a-In–Zn–W–O (29.2 at.% In, 7.1 at.% Zn, 3.2 at.% W and 60.5 at.% O) was studied in ML-r²SCAN with HSE06's shift (remark: a learned potential made the glass; this method failed a lab check), where its predicted Tauc gap equals 2.5 eV.
a-Al–Si–P–O (15.5 at.% Al, 10.3 at.% Si, 8.6 at.% P and 65.5 at.% O) was studied in ML-r²SCAN with HSE06's shift (remark: a learned potential made the glass; this method failed a lab check), where its predicted Tauc gap equals 6.9 eV.
a-AsTeS (atomic ratio As:Te:S = 20:71:9) was studied in ML-r²SCAN with HSE06's shift (remark: a learned potential made the glass; this method failed a lab check), where its predicted Tauc gap equals 0.6 eV.
Within ML-r²SCAN with HSE06's shift, a-Hf₂₆.₉Ta₃.₃Si₂.₆O₆₇.₂ (remark: a learned potential made the glass; this method failed a lab check) is found to have a predicted Tauc gap of 5.2 eV.
Within ML-r²SCAN with HSE06's shift, amorphous Al61Hf24La15 oxide (remark: a learned potential made the glass; this method failed a lab check) is found to have a predicted Tauc gap of 6.0 eV.
Within ML-r²SCAN with HSE06's shift, amorphous As25S15Se40Te20 (remark: a learned potential made the glass; this method failed a lab check) is found to have a predicted Tauc gap of 1.2 eV.
Within ML-r²SCAN with HSE06's shift, a-La₃₂.₆Nb₅.₃O₆₂.₁ (remark: a learned potential made the glass; this method failed a lab check) is found to have a predicted Tauc gap of 4.6 eV.
a-Zr–La–Hf–Si–O (13.3 at.% Zr, 9.8 at.% La, 6.6 at.% Hf, 5.2 at.% Si and 65 at.% O) was studied in ML-r²SCAN with HSE06's shift (remark: a learned potential made the glass; this method failed a lab check), where its predicted Tauc gap equals 5.4 eV.
a-La–Ta–Zr–Al–O (19.2 at.% La, 6.5 at.% Ta, 5.4 at.% Zr, 5.1 at.% Al and 63.7 at.% O) was studied in ML-r²SCAN with HSE06's shift (remark: a learned potential made the glass; this method failed a lab check), where its predicted Tauc gap equals 5.2 eV.
Within ML-r²SCAN with HSE06's shift, a-SnSiS (atomic ratio Sn:Si:S = 25:30:45) (remark: a learned potential made the glass; this method failed a lab check) is found to have a predicted Tauc gap of 1.2 eV.
amorphous B84Ga16 oxide was studied in ML-r²SCAN with HSE06's shift (remark: a learned potential made the glass; this method failed a lab check), where its predicted Tauc gap equals 6.5 eV.
Within ML-r²SCAN with HSE06's shift, a-Zr₂₆.₅Ta₅.₈O₆₇.₆ (remark: a learned potential made the glass; this method failed a lab check) is found to have a predicted Tauc gap of 4.9 eV.
a-Zr–B–O–N (29 at.% Zr, 8.2 at.% B, 47.7 at.% O and 15.1 at.% N) was studied in ML-r²SCAN with HSE06's shift (remark: a learned potential made the glass; this method failed a lab check), where its predicted Tauc gap equals 3.7 eV.
a-GeSbS (atomic ratio Ge:Sb:S = 48:18:34) was studied in ML-r²SCAN with HSE06's shift (remark: a learned potential made the glass; this method failed a lab check), where its predicted Tauc gap equals 0.5 eV.
Within ML-r²SCAN with HSE06's shift, a-Si–Ca–Ga–O (24.4 at.% Si, 9.6 at.% Ca, 3 at.% Ga and 63 at.% O) (remark: a learned potential made the glass; this method failed a lab check) is found to have a predicted Tauc gap of 6.1 eV.
Within ML-r²SCAN with HSE06's shift, a-Sc–Te–O–N (27.8 at.% Sc, 10.8 at.% Te, 57.7 at.% O and 3.7 at.% N) (remark: a learned potential made the glass; this method failed a lab check) is found to have a predicted Tauc gap of 3.8 eV.
a-GePTe (atomic ratio Ge:P:Te = 37:28:35) was studied in ML-r²SCAN with HSE06's shift (remark: a learned potential made the glass; this method failed a lab check), where its predicted Tauc gap equals 0.3 eV.
a-Al–Hf–Zr–O (22.2 at.% Al, 12.6 at.% Hf, 2.2 at.% Zr and 63 at.% O) was studied in ML-r²SCAN with HSE06's shift (remark: a learned potential made the glass; this method failed a lab check), where its predicted Tauc gap equals 5.7 eV.
a-Al–La–Hf–O (16.8 at.% Al, 12.6 at.% La, 8.8 at.% Hf and 61.8 at.% O) was studied in ML-r²SCAN with HSE06's shift (remark: a learned potential made the glass; this method failed a lab check), where its predicted Tauc gap equals 5.8 eV.
a-Al–Hf–Si–Y–O–N (14 at.% Al, 9.7 at.% Hf, 7.8 at.% Si, 7.4 at.% Y, 49.5 at.% O and 11.6 at.% N) was studied in ML-r²SCAN with HSE06's shift (remark: a learned potential made the glass; this method failed a lab check), where its predicted Tauc gap equals 4.6 eV.
a-Nb–Zr–La–O (18.4 at.% Nb, 6.9 at.% Zr, 5.9 at.% La and 68.8 at.% O) was studied in ML-r²SCAN with HSE06's shift (remark: a learned potential made the glass; this method failed a lab check), where its predicted Tauc gap equals 4.4 eV.
Within ML-r²SCAN with HSE06's shift, a-GeTe (atomic ratio Ge:Te = 67:33) (remark: a learned potential made the glass; this method failed a lab check) is found to have a predicted Tauc gap of 0.3 eV.
Within ML-r²SCAN with HSE06's shift, amorphous Ge35As20Te45 (remark: a learned potential made the glass; this method failed a lab check) is found to have a predicted Tauc gap of 0.5 eV.
Within ML-r²SCAN with HSE06's shift, a-Mg₄₁.₅Si₅.₇O₅₂.₈ (remark: a learned potential made the glass; this method failed a lab check) is found to have a predicted Tauc gap of 4.6 eV.